Approximate values from a learned model

We ran ML-r²SCAN+rVV10 on K(110) on BeAl2O4(101) (olivine structure) (remark: this method failed a lab check) and found that its work of separation is 0.77 J/m².
We ran ML-r²SCAN+rVV10 on LiZrO₅As in Pnma, orthorhombic and found that its bulk modulus is 101 GPa.
We ran ML-r²SCAN+rVV10 with HSE06 band edges on Hf₃AlN (010) (Cmcm) on top of BAs (111)A (F-43m), coincidence cell 2 (remark: this method failed a lab check) and found that its electron barrier is 1.03 eV.
We ran ML-r²SCAN+rVV10 on Al–Mg–Zr–Si–O–N glass (19.6 at.% Al, 10.8 at.% Mg, 7.5 at.% Zr, 3.8 at.% Si, 49.6 at.% O and 8.8 at.% N) (remark: a learned potential made the glass) and found that its formation energy is -2.90 eV/atom.